Learned estimates of DFT results for known or invented materials (not first-principles results):

Ni2Ga3 on Ge(110) / ML-r2SCAN meta-GGA / interface energy 0.99 J/m²
HfSi2 on AlGaAs2(001) / ML-r2SCAN meta-GGA / interface energy 0.22 J/m²
LaCu2 on InP(001) / ML-r2SCAN meta-GGA / interface energy -1.50 J/m²
Zr2Ni on diamond(001) / ML-r2SCAN meta-GGA / interface energy 2.74 J/m²